Estimated by a model fitted to DFT

When face-centered cubic Au (110) on a C49 ZrSi2 (001) substrate is calculated with surrogate r2SCAN+rVV10, the work of separation is 2.63 J/m^2.
When monoclinic Pt3Si (11-1) on a hexagonal Nb4AlC3 (0001) substrate is calculated with surrogate r2SCAN+rVV10, the work of separation is 5.11 J/m^2.
We ran surrogate r2SCAN+rVV10 on orthorhombic IrGe (011) on a rhombohedral La4Ti3O12 (10-14) substrate (remark: this method failed a lab check: work of separation) and found that its work of separation is 1.03 J/m^2.
When tetragonal Bi2O2Te (101) on an orthorhombic La4O4Se3 (100) substrate is calculated with surrogate r2SCAN+rVV10, the work of separation is 0.73 J/m^2.